Estimated by a model fitted to DFT

Calculations on a Tl(0001) coating on ZrO2-terminated BaZrO3(001) with surrogate r2SCAN+rVV10 (remark: this method failed a lab check: a work of adhesion's change between two substrates) yield a W_sep of 0.6 J/m².
With surrogate r2SCAN+rVV10, we obtain for the Ta3Al2C(110)/CsPbF3(110) interface (remark: this method failed a lab check: work of separation) a W_sep of 1.7 J/m².
Calculations on the LiC(101)/ZnSiN2(100) interface with surrogate r2SCAN+rVV10 yield a W_sep of 1.5 J/m².
Calculations on Fm-3m CaO(100) on P-421m BaS3(100) with surrogate r2SCAN+rVV10 yield a W_sep of 0.4 J/m².
With surrogate r2SCAN+rVV10, we obtain for I4/m Zr5Te4(100) on Pnnm NiSb2(010) a W_sep of 1.1 J/m².
With surrogate r2SCAN+rVV10, we obtain for the MgB2(10-10)/Mn5Ge3(10-10) interface a W_sep of 2.8 J/m².
With surrogate r2SCAN+rVV10, we obtain for P6222 NbGe2(10-10) on R-3m BaGeF6(01-12) (remark: this method failed a lab check: work of separation) a W_sep of 0.8 J/m².
With surrogate r2SCAN+rVV10, we obtain for I4/mcm Hf2Si(211) on P4/mmm MnPd(001) a W_sep of 3.7 J/m².
Calculations on a Li(110) coating on CoSi(110) with surrogate r2SCAN+rVV10 (remark: this method has passed no lab check, and failed one on pairs that react) yield a W_sep of 2.2 J/m².
With surrogate r2SCAN+rVV10, we obtain for Ce(111) on MoB2(01−12) (rhombohedral MoB2 structure) (remark: this method has passed no lab check, and failed one on pairs that react) a W_sep of 3.7 J/m².
Calculations on Fddd RuAl2(111) on F-43m BAs(110) with surrogate r2SCAN+rVV10 yield a W_sep of 2.1 J/m².
Calculations on Pnma NiSi(011) on P-6m2 NbN(10-10) with surrogate r2SCAN+rVV10 yield a W_sep of 2 J/m².